Estimated by a model fitted to DFT

ordered Hf0.5Zr0.5O2 (Pc), (Cr_i–Ca_Zr) defect complex, an ordered alloy
functional: ML-estimated HSE06
remark: shallow levels aren't counted
transition level (3−/4−) below Ec: 0.1 eV

theta-aluminum oxide, (V_Al–Be_Al) defect complex
functional: ML-HSE06
remark: shallow levels aren't counted
acceptor level (0/−) below Ec: 5.22 eV

m-hafnia, (V_Hf–Ba_Hf) defect complex
functional: ML-predicted HSE06
remark: shallow levels aren't counted
transition level (4−/6−) below Ec: 2.61 eV

α-quartz silica, (Si_i–Hf_Si) defect complex
functional: surrogate HSE06
remark: shallow levels aren't counted
triple donor level (3+/2+) below Ec: 7.61 eV